Surrogate-model predictions

We ran ML-estimated r2SCAN+rVV10 on Im-3m Na(110) on top of I-42d CuInSe<sub>2</sub>(110) (remark: this method failed a lab check: work of separation) and found that its interfacial work of separation is 1.23 J/m2.
When R-3 SbI<sub>3</sub>(0001) on top of P-3m1 CaCd<sub>2</sub>P<sub>2</sub>(0001) is calculated with ML-estimated r2SCAN+rVV10, the interfacial work of separation is 0.44 J/m2.
We ran ML-estimated r2SCAN+rVV10 on Fm-3m HfB12(110) on Fm-3m YB12(110) and found that its interfacial work of separation is 6.36 J/m2.
We ran ML-estimated r2SCAN+rVV10 on Fm-3m Ni(111) on top of Cmmm Nb<sub>5</sub>B<sub>6</sub>(010) and found that its interfacial work of separation is 4.69 J/m2.
When P4/mmm TaRu(110) on top of Fm-3m MgS(100) is calculated with ML-estimated r2SCAN+rVV10 (remark: this method failed a lab check: work of separation), the interfacial work of separation is 1.64 J/m2.
We ran ML-estimated r2SCAN+rVV10 on Fd-3m YNi<sub>2</sub>(100) on top of I4/mcm Nb<sub>5</sub>Ge<sub>3</sub>(211) and found that its interfacial work of separation is 3.59 J/m2.
We ran ML-estimated r2SCAN+rVV10 on Pnnm Pd<sub>2</sub>B(110) on top of P-3m1 PtTe<sub>2</sub>(0001) and found that its interfacial work of separation is 1.29 J/m2.
We ran ML-estimated r2SCAN+rVV10 on F-43m Li<sub>2</sub>AgSb(110) on top of Fm-3m NaH(100) and found that its interfacial work of separation is 0.47 J/m2.
We ran ML-estimated r2SCAN+rVV10 on Fm-3m Pb(100) on Fd-3m ZrMo2(110) and found that its interfacial work of separation is 2.46 J/m2.
We ran ML-estimated r2SCAN+rVV10 on P6/mmm HfB2(10-11) on P63/mmc Tc(10-11) and found that its interfacial work of separation is 5.23 J/m2.
We ran ML-estimated r2SCAN+rVV10 on Pm-3m TiTc(100) on top of Pnma SrZnO<sub>2</sub>(001) (remark: this method failed a lab check: work of separation) and found that its interfacial work of separation is 2.01 J/m2.
When Fm-3m PtSn<sub>2</sub>(111) on top of Cmcm ZrGe<sub>2</sub>(010) is calculated with ML-estimated r2SCAN+rVV10, the interfacial work of separation is 1.84 J/m2.
When Pnma SnSe(100) on top of P-3m1 BaMg<sub>2</sub>Bi<sub>2</sub>(10-11) is calculated with ML-estimated r2SCAN+rVV10, the interfacial work of separation is 0.51 J/m2.
When P6<sub>3</sub>/mmc PtSb(10-10) on top of P-4m2 Si<sub>3</sub>Ge(210) [diamond structure (310)] is calculated with ML-estimated r2SCAN+rVV10 (remark: this method failed a lab check: work of separation), the interfacial work of separation is 1.96 J/m2.
We ran ML-estimated r2SCAN+rVV10 on Fd-3m NdMg<sub>2</sub>(110) on top of Pnma Pt<sub>2</sub>Ge<sub>3</sub>(100) and found that its interfacial work of separation is 2.99 J/m2.
We ran ML-estimated r2SCAN+rVV10 on P6<sub>3</sub>/mcm Zr<sub>5</sub>Ge<sub>3</sub>(10-10) on top of P6<sub>3</sub>/mmc Ti<sub>2</sub>AlC(0001) and found that its interfacial work of separation is 3.98 J/m2.